| crystal | symmetry | case | functional | remark | result |
|---|---|---|---|---|---|
| Y2HfN3 | R-3m | (01-18) surface | an ML model of the study of adsorption in HSE06 (starting from r²SCAN's structures) | - | adsorption energy of H by HSE06 -0.41 eV |
| Sb(0001) on MoN(10−11) (δ-MoN structure) | - | - | ML-r²SCAN+rVV10 | this method failed a lab check | work of separation 1.42 J/m² |
| PtFeSn | No. 74 | - | ML-r2SCAN | - | formation energy -0.23 eV per atom |
| Y12Co13Ni39B8 | No. 148 | - | ML-r2SCAN | - | bulk modulus 164 GPa |
| amorphous Lu0.7Mg0.3O1.35 on monolayer MoS2 | - | - | ML-r²SCAN with hybrid band edges | a learned potential made the glass; this method failed a lab check | electron barrier 3.21 eV |
| PbF2 | No. 62 | F_i migration, ion charge: -1, path: the easiest | ML-HSE06 on a learned potential's paths | - | migration barrier 0.11 eV |
| CsMg4V6O15 | No. 229 | - | ML-r²SCAN+U | - | shear modulus 71 GPa |
| ordered Cd0.5Zn0.5Se | No. 8 | substitutional vanadium on the zinc site | ML-r²SCAN+rVV10 with HSE06 band edges | further charges may be stable | transition level above valence band (+1/0) 1.35 eV |
| interface between Sn(100) and TiSi2(001) (C54 structure) | - | - | ML-r²SCAN+rVV10 | this method failed a lab check | work of separation 1.60 J/m² |
| ZnN2S2 | No. 12 | vacant sulfur site | ML-HSE06 | further charges may be stable | transition level above valence band (+1/0) 1.14 eV |
| Cu2Cd3Ge2S8 | P-4 | - | ML-r²SCAN+rVV10 | - | bulk modulus 59 GPa |
| Y3Pa2SbO12 | R3m | - | ML-PBE0 | without LO-TO splitting | highest zone-center phonon 770 cm⁻¹ |
| melt-quenched amorphous (Sc2O3)0.342(HfO2)0.658 | - | - | ML-r²SCAN with HSE06's shift | a learned potential made the glass; this method failed a lab check | estimated Tauc gap 5.43 eV |
| interface of Ga0.875In0.125Sb with Mg0.3125Cd0.6875S, pseudomorphic on ZnTe(110) | - | - | ML-HSE06 with spin–orbit coupling | this method failed a lab check | electron barrier from the first layer into the second -0.45 eV |
| FrCsS | Pnma | - | ML-r2SCAN | - | hole mass 2.40 m_e |
| NiPd12Al3 | No. 11 | - | ML-r2SCAN | - | plasma frequency 3.46 eV |
| HfW5Ni6 | Immm | - | ML-r2SCAN | - | estimated band gap 0.00 eV |
| Ce3CoC2N2 | No. 194 | - | ML-r2SCAN | without LO-TO splitting | highest zone-center phonon 1049 cm⁻¹ |
| KZnH2F | Pnma | (100) surface | ML-r²SCAN+rVV10 | - | surface energy 0.36 J/m² |
| Ca2MgAs2 | Cmc21 | (010) surface, from the bulk band edges | ML-HSE06 | - | ionization energy 3.60 eV |
| PdP | No. 107 | neutral vacant palladium site, Pd-rich | ML-r2SCAN | - | formation energy 1.49 eV |
| interface of Ga0.0625Al0.9375As with Ga0.75Al0.25As, pseudomorphic on GaAs(110) | - | - | ML-HSE06 with spin–orbit coupling | this method failed a lab check | hole barrier from the first layer into the second -0.40 eV |
| MnCoSi2O6 | C2/c | neutral O vacancy, O-rich | ML-r²SCAN+U | - | formation energy 5.68 eV |
| R-3m NaYSe2(0001) on Pm-3m LaAlO3(110) | - | - | ML-r²SCAN+rVV10 | this method failed a lab check | work of separation 0.50 J/m² |